# Learned estimates of DFT results for real and hypothetical materials (not simulated directly)

| crystal | space group | theory | shear modulus of elasticity [GPa] |
|---|---|---|---|
| NiGe3Pd15Au2 | P3 | ML-r²SCAN+rVV10 | 43.3 |
| Cd3Cs12Sb3Te3As | No. 14 | ML-r²SCAN+rVV10 | 5.9 |
| InSc2N3 | P63mc | ML-DFT-r2SCAN | 73 |
| MnZn4Cd2Cu2O9 | Cmcm | ML-r²SCAN+rVV10 | 38.9 |